# Learned estimates of DFT results for materials that may not exist

With ML-DFT-r2SCAN, we obtain for CaLa2Bi2 (space group P4/mbm, #127) a plasma frequency of 1.1 eV.
With ML-DFT-r2SCAN, we obtain for Ta4PdGe8 (space group Pmm2, #25) a plasma frequency of 2.7 eV.
Calculations on CaPd6Ga6 (space group Immm, #71) with ML-DFT-r2SCAN yield a plasma frequency of 4.2 eV.
Calculations on Y6VB10Ir9 (space group Pm-3m, #221) with ML-DFT-r2SCAN yield a ħω_p (r²SCAN) of 2.6 eV.
With ML-DFT-r2SCAN, we obtain for Pd2RhGe (space group P4/mmm) a plasma frequency of 4.0 eV.
With ML-DFT-r2SCAN, we obtain for Pt2HfIn (space group Fm-3m, #225) a plasma frequency of 6.0 eV.
With ML-DFT-r2SCAN, we obtain for Nb2Cr2C3 (space group Cmcm, #63) a plasma frequency of 2.3 eV.
With ML-DFT-r2SCAN, we obtain for Ca2VGa3 (space group P6_3/mmc, #194) a plasma frequency of 2.2 eV.
With ML-DFT-r2SCAN, we obtain for MnScMo2 (space group P4mm, #99) a plasma frequency of 3.4 eV.
With ML-DFT-r2SCAN, we obtain for TiRuFeAl (space group F-43m) a plasma frequency of 2.7 eV.
Calculations on Ca3Zr3ZnOsO7 (space group C2/m, #12) with ML-DFT-r2SCAN yield a plasma frequency of 2.2 eV.
With ML-r2SCAN+rVV10, we obtain for Cu2AlSe3 (space group Imm2, #44) a plasma frequency of 2.8 eV.